# Estimates from a network trained on simulations for real and hypothetical materials

| Crystal | Space group | System | Theory | Remark | Result |
|---|---|---|---|---|---|
| amorphous Co67P19Si14 | - | - | ML-r2SCAN meta-GGA | a learned potential made the glass | mean coordination number 11.6 |
| K3W2O6F3 | P6_3/mmc | - | ML-r2SCAN meta-GGA | - | conduction-band effective mass along c 8.6 m0 |
| melt-quenched amorphous Ni35Si37N28 (2.701 g/cc) | - | - | ML-r2SCAN+rVV10 | a learned potential made the glass | average bond length d_avg 1.972 Å |
| LiMgF3 | Cmcm | - | ML-r2SCAN with spin–orbit coupling | - | r2SCAN gap with SOC 8.31 eV |
| Sr3GeO | R-3c | - | ML-r2SCAN+rVV10 | - | cohesive energy (E_coh) 4.19 eV/atom |
| C6H4Ag2N4 | P2_1/c | - | ML-r2SCAN+rVV10 | - | universal anisotropy index A^U 3.7 |
| TiInCo2F12 | P-1 | at 300 K | ML-r2SCAN+U | - | % of heat-carrying phonon scattering from 4ph processes 14.2 |
| YTlSeS | P-6m2 | - | ML-r2SCAN and r2SCAN+rVV10 | - | linear birefringence 0.094 |
| gallium arsenide/In0.0625Al0.4375Ga0.5As heterostructure, strained to GaSb (001) | - | - | ML-HSE06 with spin–orbit coupling | - | estimated energy gap of GaAs 0.256 eV |
| magnesium germanium phosphide | I-42d | phosphorus self-interstitial (P_{i}) | ML-r2SCAN with HSE06 band edges | further charges may be stable | (+/0) CTL below the CBM 1.27 eV |
| Cu2CdGeTe3Al | Cm | - | ML-HSE06 hybrid DFT | - | estimated minimum direct band gap with spin-orbit coupling 0.78 eV |
| InAsSe3O | P1 | - | ML-r2SCAN+rVV10 | - | hole density-of-states effective mass 1.67 m0 |